- triclinic Al7Cd8BP8Te8 (P1, triclinic): ML-HSE06 predicted band gap 2.00 eV
- monoclinic C6H14W2N2O8Se4Pt (P21, monoclinic): ML-HSE06 predicted band gap 3.03 eV
- Y(OH)2Cl (P21/m): ML-HSE06 predicted band gap 6.20 eV
- triclinic In32Sb2Mn15O31 (P1, triclinic): ML-HSEsol predicted band gap 0.08 eV
- cubic In7SbTaO8 (F-43m, cubic): ML-HSE06 predicted band gap 0.00 eV
- Sr3Ti2O7 (Cmc21): ML-HSEsol predicted band gap 3.80 eV
- orthorhombic Dy2RaO4 (Pnma, orthorhombic): ML-GW (G₀W₀@r²SCAN) (remark: 4f levels left out) predicted band gap 5.35 eV
- Mn3SiN6 (R3): ML-HSE06 predicted band gap 0.08 eV